Machine-learning estimates, not calculations

When LaPb₃(110) [Pm3̄m]/TaP(001) [I4₁md] is calculated with surrogate r²SCAN+rVV10, the ideal work of separation is 2.8 J m-2. We ran surrogate r²SCAN+rVV10 on SrSn(010) [Cmcm]/ZrO₂(110) [Fm3̄m] (remark: this method failed a lab check: work of separation) and found that its ideal work of separation is 1.3 J m-2. When Fd-3m PrMg2(110) on Fm-3m SrS(100) is calculated with surrogate r²SCAN+rVV10 (remark: this method failed a lab check: work of separation), the ideal work of separation is 0.8 J m-2. When Pnma CaSnO3(001) on I-42d CuInS2(110) is calculated with surrogate r²SCAN+rVV10, the ideal work of separation is 1.1 J m-2. When Ni(001) on MoSi2(001) (molybdenum disilicide structure) is calculated with surrogate r²SCAN+rVV10 (remark: this method has passed no lab check, and failed one on pairs that react), the ideal work of separation is 4.9 J m-2. We ran surrogate r²SCAN+rVV10 on Zn(0001)/Ta-ended ε-Fe2N-structured Ta₂N(0001) (remark: this method has passed no lab check, and failed one on pairs that react) and found that its ideal work of separation is 3.4 J m-2. We ran surrogate r²SCAN+rVV10 on V₂AlC(0001) [P6₃/mmc]/BaMg₂P₂(0001) [P3̄m1] (remark: this method failed a lab check: work of separation) and found that its ideal work of separation is 2.4 J m-2. When Hf₅Te₄(110) [I4/m]/Ra(100) [Im3̄m] is calculated with surrogate r²SCAN+rVV10, the ideal work of separation is 0.7 J m-2. We ran surrogate r²SCAN+rVV10 on P6/mmm ThIr5(10-10) on C2/m NbAs2(20-1) and found that its ideal work of separation is 3.3 J m-2. When P63/mmc Tc(0001) on I41/amd TbAsO4(100) is calculated with surrogate r²SCAN+rVV10 (remark: this method failed a lab check: work of separation), the ideal work of separation is 1.2 J m-2. When SnO(001) [P4/nmm]/BiOI(001) [P4/nmm] is calculated with surrogate r²SCAN+rVV10, the ideal work of separation is 0.2 J m-2. We ran surrogate r²SCAN+rVV10 on Fm-3m VN(100) on P-1 Mg2V2O7(001) (remark: this method failed a lab check: work of separation) and found that its ideal work of separation is 1.3 J m-2. We ran surrogate r²SCAN+rVV10 on ZrRu(100) [Pm3̄m]/Pd₄S(001) [P4̄2₁c] and found that its ideal work of separation is 5.1 J m-2. When Nb₅Si₃(110) [I4/mcm]/IrF₃(101̄4) [R3̄c] is calculated with surrogate r²SCAN+rVV10 (remark: this method failed a lab check: work of separation), the ideal work of separation is 4 J m-2. When Fm-3m LaH2(111) on P4/nmm LaSF(001) is calculated with surrogate r²SCAN+rVV10 (remark: this method failed a lab check: work of separation), the ideal work of separation is 1.1 J m-2. We ran surrogate r²SCAN+rVV10 on OsAl₂(101) [I4/mmm]/ZnSnSb₂(110) [I4̄2d] and found that its ideal work of separation is 2 J m-2. We ran surrogate r²SCAN+rVV10 on Fd-3m NdMg2(111) on Pm-3n Mo3Si(111) and found that its ideal work of separation is 3.2 J m-2. When SrS₂(100) [I4/mcm]/WSe₂(0001) [P6₃/mmc] is calculated with surrogate r²SCAN+rVV10, the ideal work of separation is 0.4 J m-2. When Ti₃Se₄(101̄0) [P6₃/m]/IrF₃(011̄2) [R3̄c] is calculated with surrogate r²SCAN+rVV10 (remark: this method failed a lab check: work of separation), the ideal work of separation is 1.9 J m-2. When ZrIr₃(100) [Pm3̄m]/Cr₃C₂(001) [Pnma] is calculated with surrogate r²SCAN+rVV10, the ideal work of separation is 6.2 J m-2. When AlB₂(101̄1) [P6/mmm]/BaHfN₂(001) [P4/nmm] is calculated with surrogate r²SCAN+rVV10 (remark: this method failed a lab check: work of separation), the ideal work of separation is 0.8 J m-2. We ran surrogate r²SCAN+rVV10 on Mg(101̄1) [P6₃/mmc]/ThCu₂P₂(101̄1) [P3̄m1] (remark: this method failed a lab check: work of separation) and found that its ideal work of separation is 1 J m-2. When Pd(111) [Fm3̄m]/NbN(101̄0) [P6̄m2] is calculated with surrogate r²SCAN+rVV10, the ideal work of separation is 2.8 J m-2. When Ir(100) [Fm3̄m]/TaTe₂(201̄) [C2/m] is calculated with surrogate r²SCAN+rVV10, the ideal work of separation is 1.8 J m-2.